Values estimated by a neural network for known or invented materials (not first-principles results)

## amorphous SiO$_2$/HfO$_2$ with a mixed-oxide dipole layer (50% Y, 50% Zr)
ML-DFT-r2SCAN results
remark: a learned potential made the glass; this method failed a lab check; the HfO2 is largely crystalline
gate threshold voltage shift: -0.23 V

## amorphous SiO$_2$/HfO$_2$ with a mixed-oxide dipole layer (75% Mo, 25% Ca)
ML-DFT-r2SCAN results
remark: a learned potential made the glass; this method failed a lab check; the HfO2 is largely crystalline
gate threshold voltage shift: -0.42 V

## amorphous SiO$_2$/HfO$_2$ with a mixed-oxide dipole layer (75% B, 25% Dy)
ML-DFT-r2SCAN results
remark: a learned potential made the glass; this method failed a lab check; the HfO2 is largely crystalline
gate threshold voltage shift: -0.23 V

## amorphous SiO$_2$/HfO$_2$ with a mixed-oxide dipole layer (75% Sr, 25% Dy)
ML-DFT-r2SCAN results
remark: a learned potential made the glass; this method failed a lab check; the HfO2 is largely crystalline
gate threshold voltage shift: -1.00 V